Rough figures, taken from calculations and perturbed at random

monoclinic hafnium(IV) oxide in P21/c, N_i–Si_Hf
functional: approximate HSE06
(+/-) defect level above the top of the valence band: 2.62 eV